Zn12GaAl3Sb8Te10 in No. 18 by ML-GW (G0W0@r²SCAN) → estimated minimum direct band gap with spin-orbit coupling 1.5 eV
BaAuScTe3 in No. 11 by ML-HSE06 → estimated minimum direct band gap with spin-orbit coupling 0.5 eV
BaNiPtO6 in P312 by ML-r²SCAN+U → estimated minimum direct band gap with spin-orbit coupling 0.8 eV
BiGa3(BO3)4 in No. 155 by ML-r2SCAN → estimated minimum direct band gap with spin-orbit coupling 3.7 eV